Machine-learning estimates, not calculations

ML-estimated HSE06 gives a single P atom replacing Hf with a single Sn atom replacing Hf as its nearest neighbour in monoclinic HfO2 (remark: shallow levels aren't counted) a (-1/-3) level measured from the valence band maximum of 4.55 eV.

ML-estimated HSE06 predicts that a Sn atom occupying a C site next to a Mn_i interstitial in 4H-SiC (remark: shallow levels aren't counted) has a +2/+1 ionization level above the VBM of 1.14 eV.